Estimates, from a fitted model

Columns: ML-estimated fundamental band gap [eV]; ML-estimated rigidity modulus [gigapascals]; ML-estimated atomic volume [Å^3]
Re<sub>3</sub>I<sub>0.6</sub>Cl<sub>0.4</sub>O<sub>4</sub> 2.19, 31, 17.04
Cu<sub>2</sub>Gd<sub>2</sub>Ge<sub>4</sub>O<sub>13</sub> 3.25, 43, 12.91
Ca<sub>2</sub>Sb<sub>2</sub>S<sub>6</sub> 1.85, 20, 24.5
CuGa<sub>0.67</sub>In<sub>0.33</sub>S<sub>2</sub> 2.01, 32, 19.59
LaP<sub>3</sub>(PbO<sub>4</sub>)<sub>3</sub> 4.43, 35, 14.00
Y0.7Lu0.3SeBO2 3.26, 22, 17.91
BaMnN2 0.67, 43, 16.15
Cs<sub>4</sub>CdI<sub>6</sub> [#128] 4.17, 5.1, 48.2
Cu<sub>2</sub>ZnSn<sub>0.1</sub>Si<sub>0.9</sub>S<sub>4</sub> 2.70, 34, 18.41
Zn<sub>0.95</sub>Mn<sub>0.05</sub>AgAsS<sub>4</sub> 1.93, 17, 21.8
K0.25Rb0.75SmGeSe4 2.21, 13, 29.6
LiEr<sub>0.44</sub>Ho<sub>0.56</sub>S<sub>2</sub> 3.43, 34, 20.3
CsTaSO6 4.24, 31, 16.39
GaN<sub>0.9997</sub>C<sub>0.0003</sub> 3.37, 120, 11.46
P<sub>2</sub>Se<sub>2</sub>O [#166] 2.38, 10, 23.1
K<sub>4</sub>SnS<sub>4</sub> 2.87, 8, 30.4
Ag<sub>6</sub>AsSe<sub>5</sub>Cl 1.11, 11, 23.1
Sr<sub>3</sub>Ag<sub>0.8</sub>K<sub>0.2</sub>O<sub>4</sub> [#221] 1.72, 51, 15.99
CsPrZnSe<sub>3</sub> 2.52, 15, 31.3
YBaCo1.6Fe2.4O7 [P31c] 1.52, 45, 13.39
Na<sub>2</sub>ZnGe<sub>1.8</sub>Si<sub>0.2</sub>Se<sub>6</sub> 2.41, 12, 26.1
FeI3 2.65, 7.8, 35.6
AlTlS<sub>2</sub> [#15] 2.74, 13, 24.7
CaEu<sub>2</sub>Al<sub>2</sub>GeSe<sub>8</sub> 2.17, 20, 26.6
CaAl<sub>1.7</sub>In<sub>0.3</sub>S<sub>4</sub> 3.99, 24, 22.3
In(ClO3)3 6.18, 11, 15.16
Cs<sub>2</sub>CaTe<sub>2</sub> 3.45, 6.0, 47.0
Li2Al2Ge0.8Si0.2S6 3.84, 21, 20.8
Eu<sub>2</sub>InBiSe<sub>5</sub> 1.25, 22, 27.9
RbB<sub>3</sub>P<sub>2</sub>S<sub>10</sub> 3.45, 11, 22.4
Ge<sub>0.85</sub>Mn<sub>0.15</sub>Te [#160] 0.70, 20, 26.7
AsSbSe [#14] 0.78, 21, 25.6